Rough figures, taken from calculations and perturbed at random.

Density functional theory with approximate HSE06 puts the E_seg (from bulk Si) for interstitial Li at the Si0.5Ge0.5/Si(001) interface (1.69×10¹⁴ cm⁻²) (remark: the alloy is an ordered stand-in) at 0.01 eV.
With approximate r²SCAN, the interface segregation energy with respect to a bulk-like site in In0.5Al0.5As for substitutional Mg on the Al, Ga or In site at the In0.5Al0.5As/In0.5Ga0.5As(001) heterointerface (1.44×10¹⁴ cm⁻²) is -0.14 eV.
With the approximate HSE06 functional, the interface segregation energy with respect to a bulk-like site in GaN for Al- or Ga-site In at the AlN-on-GaN(0001) interface (2.85×10¹⁴ cm⁻²) works out to -0.1 eV.
When Sb substituting for As at the Al0.5Ga0.5As/GaAs(001) heterointerface (1.56×10¹⁴ cm⁻²) is treated with approximate HSE06, the interface segregation energy with respect to a bulk-like site in GaAs is about -0.07 eV.
For Ga substituting for Ge or Si at the interface of Ge grown on Si0.25Ge0.75(001) (0.79×10¹⁴ cm⁻²) (remark: the alloy is an ordered stand-in), the interface segregation energy with respect to a bulk-like site in Si0.25Ge0.75 expected from approximate r²SCAN is -0.04 eV.
Evaluating the interface segregation energy with respect to a bulk-like site in Al0.5Ga0.5As for Al0.5Ga0.5As on GaAs(001) with Cl incorporated interstitially at the interface (1.56×10¹⁴ cm⁻²) with approximate r²SCAN gives about -0.1 eV.
The value we adopt for the approximate HSE06 interface segregation energy with respect to a bulk-like site in GaN of In0.25Ga0.75N on GaN(0001) with Cu incorporated interstitially at the interface (2.85×10¹⁴ cm⁻²) is -0.44 eV.
The interface segregation energy with respect to a bulk-like site in In0.5Al0.5As that approximate HSE06 assigns to Al- or In-site Ge at the In0.5Al0.5As-on-InP(001) interface (1.43×10¹⁴ cm⁻²) is about -0.07 eV.
The table lists the approximate HSE06 interface segregation energy with respect to a bulk-like site in GaAs for Te substituting for As at the Al0.5Ga0.5As/GaAs(001) heterointerface (1.56×10¹⁴ cm⁻²) as 0.1 eV.
The approximate HSE06 prediction for the interface segregation energy with respect to a bulk-like site in GaP of interstitial Na at the GaP/Si(001) interface (1.69×10¹⁴ cm⁻²) is about -0.3 eV.
The table lists the approximate r²SCAN E_seg (from bulk Si) for an interfacial B_Ge or B_Si defect in the Si0.5Ge0.5/Si(111) heterostructure (0.65×10¹⁴ cm⁻²) (remark: the alloy is an ordered stand-in) as about -0.26 eV.
